ML estimates for materials that may not exist.

When the TaC(100)/1L TiS₃ contact is calculated with ML-r2SCAN+rVV10 with HSE06 band edges (remark: this method failed a lab check), the electron barrier is 0.10 eV.
When ZrO₂ with a Pt₃Y metal gate is calculated with ML-r2SCAN (remark: a learned potential made the glass; this method failed a lab check), the effective work function is 4.41 eV.
We ran ML-r2SCAN+rVV10 on amorphous As₂₆Ge₁₂Se₆₂ (remark: a learned potential made the glass) and found that its Young's modulus is 14.5 GPa.
When CeTh3S8 (Pc) is calculated with ML-r2SCAN (remark: without LO-TO splitting), the highest zone-center phonon is 331 cm-1.
We ran ML-r2SCAN on SrCa2Ni3Ir3 (C2/m) and found that its plasma frequency is 2.80 eV.
When the (001) face of SrTa₂Si₄O₁₄ (Pc, No. 7) is calculated with ML-r2SCAN, the surface energy is 1.34 J/m2.
When Zr2O2SeS (Ima2) is calculated with ML-r2SCAN+rVV10, the estimated band gap is 1.77 eV.
When BiMgF₅ (P2₁/c, No. 14) is calculated with ML-r2SCAN, the shear modulus is 29.9 GPa.